At the ML-r2SCAN meta-GGA level, amorphous Si–Ta–O–N (20.9 at.% Si, 14.5 at.% Ta, 37.4 at.% O and 27.1 at.% N) (remark: a learned potential made the glass) shows a static relative permittivity of 11.
According to ML-r2SCAN meta-GGA, amorphous Si58La24Al18 oxynitride with 18% N (remark: a learned potential made the glass) has a static relative permittivity of 10.
According to ML-r2SCAN meta-GGA, amorphous B–Y–Ge–O (20.4 at.% B, 10.4 at.% Y, 7.7 at.% Ge and 61.5 at.% O) (remark: a learned potential made the glass) has a static relative permittivity of 9.
At the ML-r2SCAN meta-GGA level, amorphous Ge25Sb4Se60S11 (remark: a learned potential made the glass) shows a static relative permittivity of 8.
According to ML-r2SCAN meta-GGA, amorphous Hf–Ba–Si–O (20.2 at.% Hf, 14.1 at.% Ba, 3.8 at.% Si and 62 at.% O) (remark: a learned potential made the glass) has a static relative permittivity of 15.
At the ML-r2SCAN meta-GGA level, amorphous Zn41W31Al28 oxide (remark: a learned potential made the glass) shows a static relative permittivity of 10.
At the ML-r2SCAN meta-GGA level, amorphous Si–Ge–Sn–In–O (23.2 at.% Si, 6.7 at.% Ge, 2 at.% Sn, 1.7 at.% In and 66.4 at.% O) (remark: a learned potential made the glass) shows a static relative permittivity of 4.9.
According to ML-r2SCAN meta-GGA, amorphous SiAsSbTe (atomic ratio Si:As:Sb:Te = 24:9:10:57) (remark: a learned potential made the glass) has a static relative permittivity of 16.
According to ML-r2SCAN meta-GGA, amorphous Nb–Bi–O (17.8 at.% Nb, 15.1 at.% Bi and 67.1 at.% O) (remark: a learned potential made the glass) has a static relative permittivity of 29.
At the ML-r2SCAN meta-GGA level, amorphous P–Al–Si–O–N (17.3 at.% P, 8.6 at.% Al, 8.6 at.% Si, 49.8 at.% O and 15.7 at.% N) (remark: a learned potential made the glass) shows a static relative permittivity of 5.5.
According to ML-r2SCAN meta-GGA, amorphous Zn–In–Sn–Ge–O (12.2 at.% Zn, 11.4 at.% In, 11 at.% Sn, 4.7 at.% Ge and 60.7 at.% O) (remark: a learned potential made the glass) has a static relative permittivity of 14.
At the ML-r2SCAN meta-GGA level, amorphous N87Te13 oxide (remark: a learned potential made the glass) shows a static relative permittivity of 9.
According to ML-r2SCAN meta-GGA, amorphous AsSeS (atomic ratio As:Se:S = 36:32:32) (remark: a learned potential made the glass) has a static relative permittivity of 10.
According to ML-r2SCAN meta-GGA, amorphous Al–Hf–W–O (27.9 at.% Al, 5.1 at.% Hf, 3.7 at.% W and 63.2 at.% O) (remark: a learned potential made the glass) has a static relative permittivity of 10.
According to ML-r2SCAN meta-GGA, amorphous Ge36S44Te20 (remark: a learned potential made the glass) has a static relative permittivity of 11.
According to ML-r2SCAN meta-GGA, amorphous InOH (atomic ratio In:O:H = 68:5:27, mass density 2.176 g cm⁻³) (remark: a learned potential made the glass) has a static relative permittivity of 21.
At the ML-r2SCAN meta-GGA level, amorphous Zn–W–Ge–O (23.2 at.% Zn, 9.1 at.% W, 5.7 at.% Ge and 62 at.% O) (remark: a learned potential made the glass) shows a static relative permittivity of 12.
At the ML-r2SCAN meta-GGA level, amorphous GaSiSe (atomic ratio Ga:Si:Se = 9:21:70) (remark: a learned potential made the glass) shows a static relative permittivity of 7.1.
According to ML-r2SCAN meta-GGA, amorphous Zr–Mg–Si–O (17.8 at.% Zr, 11.5 at.% Mg, 7.8 at.% Si and 62.8 at.% O) (remark: a learned potential made the glass) has a static relative permittivity of 15.
At the ML-r2SCAN meta-GGA level, amorphous Ge–P–O–N (31.3 at.% Ge, 7.3 at.% P, 22.1 at.% O and 39.3 at.% N) (remark: a learned potential made the glass) shows a static relative permittivity of 9.
According to ML-r2SCAN meta-GGA, amorphous SiNO (atomic ratio Si:N:O = 72:20:8, mass density 2.881 g cm⁻³) (remark: a learned potential made the glass) has a static relative permittivity of 16.
At the ML-r2SCAN meta-GGA level, amorphous Ca–Si–Al–O (16.2 at.% Ca, 13.4 at.% Si, 11 at.% Al and 59.4 at.% O) (remark: a learned potential made the glass) shows a static relative permittivity of 9.
According to ML-r2SCAN meta-GGA, amorphous Hf–Al–La–O–N (27.2 at.% Hf, 6.6 at.% Al, 2.9 at.% La, 52.5 at.% O and 10.8 at.% N) (remark: a learned potential made the glass) has a static relative permittivity of 20.
According to ML-r2SCAN meta-GGA, amorphous Hf81Bi11Mo8 oxynitride with 28% N (remark: a learned potential made the glass) has a static relative permittivity of 24.
At the ML-r2SCAN meta-GGA level, amorphous Au74B17Sr6Ba3 oxynitride with 21% N (remark: a learned potential made the glass) shows a static relative permittivity of 15.
At the ML-r2SCAN meta-GGA level, amorphous Sb28Ca5S39Se28 (remark: a learned potential made the glass) shows a static relative permittivity of 19.
According to ML-r2SCAN meta-GGA, amorphous Si–Ti–O–N (29.6 at.% Si, 5.2 at.% Ti, 56 at.% O and 9.1 at.% N) (remark: a learned potential made the glass) has a static relative permittivity of 5.6.
According to ML-r2SCAN meta-GGA, amorphous Hf–Sc–O (26.4 at.% Hf, 8.3 at.% Sc and 65.3 at.% O) (remark: a learned potential made the glass) has a static relative permittivity of 20.
At the ML-r2SCAN meta-GGA level, amorphous Ge44As17Se30S9 (remark: a learned potential made the glass) shows a static relative permittivity of 18.
According to ML-r2SCAN meta-GGA, amorphous P–Y–Mg–O–N (19.7 at.% P, 13.4 at.% Y, 6.3 at.% Mg, 30.9 at.% O and 29.7 at.% N) (remark: a learned potential made the glass) has a static relative permittivity of 12.
According to ML-r2SCAN meta-GGA, amorphous Zr–W–La–O (24.9 at.% Zr, 5.1 at.% W, 1.9 at.% La and 68.1 at.% O) (remark: a learned potential made the glass) has a static relative permittivity of 21.
At the ML-r2SCAN meta-GGA level, amorphous Al74Si18Zr8 oxide (remark: a learned potential made the glass) shows a static relative permittivity of 9.